According to ML-r²SCAN, HoCu₄Al₈ (I4/mmm, no. 139) has a position of the lowest plasmon resonance of 16 eV.
At the ML-r²SCAN level, SrCaPt₈Si₂ (P6/mmm, no. 191) shows a position of the lowest plasmon resonance of 15 eV.
At the ML-r²SCAN level, NbCd2Al2 (I4/mmm) shows a position of the lowest plasmon resonance of 14 eV.
At the ML-r²SCAN level, Sc₈B₃ON₃ (R3̄m, no. 166) shows a position of the lowest plasmon resonance of 14 eV.
At the ML-r²SCAN level, Sc20Ga3Ni4Ir8Pt3 (Amm2) shows a position of the lowest plasmon resonance of 13 eV.
At the ML-r²SCAN level, Hf₂MoBi (P4/mmm, no. 123) shows a position of the lowest plasmon resonance of 17 eV.
According to ML-r²SCAN, La₂PdPtZn₄ (Amm2, no. 38) has a position of the lowest plasmon resonance of 12 eV.
According to ML-r²SCAN, BaFeZn₂In (P4/mmm, no. 123) has a position of the lowest plasmon resonance of 11 eV.
According to ML-r²SCAN, Ca4AgSc (P4/mmm) has a position of the lowest plasmon resonance of 9 eV.
According to ML-r²SCAN, YNi6Sn4 (P-6m2) has a position of the lowest plasmon resonance of 15 eV.
At the ML-r²SCAN level, Y₃AuIn₃O₂ (P6̄2m, no. 189) shows a position of the lowest plasmon resonance of 12 eV.
At the ML-r²SCAN level, SrSc (Pmma, no. 51) shows a position of the lowest plasmon resonance of 8 eV.
At the ML-r²SCAN level, AgSc₅Rh₄ (P4/mmm, no. 123) shows a position of the lowest plasmon resonance of 11 eV.
According to ML-r²SCAN, Cu2Ag3Zn7 (P2/m) has a position of the lowest plasmon resonance of 11 eV.
According to ML-r²SCAN, ScMnRuSi2 (I-4m2) has a position of the lowest plasmon resonance of 19 eV.
According to ML-r²SCAN, Ir₃Te (P4/nmm, no. 129) has a position of the lowest plasmon resonance of 20 eV.
According to ML-r²SCAN, Nb₆CoRu (Pm3̄, no. 200) has a position of the lowest plasmon resonance of 15 eV.
At the ML-r²SCAN level, ScTh₂VC₄ (P2/m, no. 10) shows a position of the lowest plasmon resonance of 15 eV.
At the ML-r²SCAN level, Nd2Y4CdSi12 (P3m1) shows a position of the lowest plasmon resonance of 15 eV.
According to ML-r²SCAN, Ti₅Mn₄Ir (Pbam, no. 55) has a position of the lowest plasmon resonance of 13 eV.
At the ML-r²SCAN level, HfY5N4 (C2/m) shows a position of the lowest plasmon resonance of 14 eV.
According to ML-r²SCAN, La₆TaAl₅Ge₅ (R3m, no. 160) has a position of the lowest plasmon resonance of 14 eV.
According to ML-r²SCAN, VPd₆Ga (P4/mmm, no. 123) has a position of the lowest plasmon resonance of 14 eV.
According to ML-r²SCAN, Hg₃Cu₄Ga₂ (C2/m, no. 12) has a position of the lowest plasmon resonance of 11 eV.